# Learned estimates of DFT results for known or invented materials (not simulated directly)

ML-DFT-r2SCAN predicts that Ga2MgRu3 (Pmm2, #25) has a predicted E_gap of 0.0 eV.

ML-r2SCAN+rVV10 predicts that MoTe2 monolayer contacted by Tl (10-10) has an unrelaxed work of adhesion of 0.4 J m⁻².

ML-r2SCAN+rVV10 gives As5Ca8I (I-4, #82) a hole eff. mass of 0.7 m_e.

ML-RPBE predicts that the (112) surface plane of BHKO9P2V (P-1, #2) has a RPBE-calculated hydrogen adsorption energy ΔE_H* of -0.2 eV.